Machine-learning estimates (not simulated directly)

GdCaFrBr6 [P312, trigonal] / ML-r2SCAN+rVV10 shifted to the HSE06 gap / refractive index at 589 nm (across c) 1.7